Mg2ZnGaGeWF14 (space group P21/c) by ML-r²SCAN+U shifted to the HSE06 gap => index of refraction n for 589 nm light 1.59
LiDySe4O10 (space group P21/m) by ML-r²SCAN+U shifted to the HSE06 gap => index of refraction n for 589 nm light 1.91